Surrogate-model predictions

Cmcm CrB(010) on Fm-3m ZrN(100); surrogate r2SCAN+rVV10; work of separation W_sep: 2.9 J/m^2